Estimates for ideal, clean interfaces

{"compound": "P6/mmm TaB2 (0001)/P6_3/mmc Mg (0001)", "method": "ML-estimated r²SCAN+rVV10", "work of separation W_sep [J m-2]": 3.4}